Estimates, from a fitted model

ML-estimated static dielectric constant:
YTaP2O 41.7
Tl0.1Na0.9F 7.2
BeGaSiO4(OH) 7.0
Li3SbB0.0502Au0.0088O4.089 10.7
K2SiGe3O9 8.1
Se0.95Te0.05 13.0
Rb2Sr5As4 14.4
FeF 9.4
ErTiNbO6 25.5
Ba2NiGe2O7 (space group P-42_1m, #113) 8.9
Co2O10SiTe3 11.8
KTa1.5Nb0.001O2.499 15.0
Ba5NbV3O15 12.7
Eu2CAs2O6 8.9
K3TbIn2As4 13.4
Fe0.9Mn0.1Sc2S4 13.3
Ti2YbS5 21.5
Gd2MnTiO6 29.1
Hf3Ti3W2S16 42.7
BaAlSiO4(OH) (space group P21/c) 8.9
Ba3Ti2ZrO9 (space group P-3m1, #164) 141
EuSi2Se2N2 10.2
Ba3SrNb0.75Ta1.25O9 29.8
Sm2TiB2O8 17.1
Li0.05V0.02Cu0.93O0.9S0.1 (space group Fm-3m, #225) 8.9
Ba4Ta4CdO15 34.0
LiBe3P6BrO21 5.5
Sr3ZnO4 13.1
Dy2AlCoO6 15.4
Cd2CaO3 (space group R-3m, #166) 16.5
EuCoGeO5 (space group Pbam, #55) 13.1
TiFe2H2O6 21.9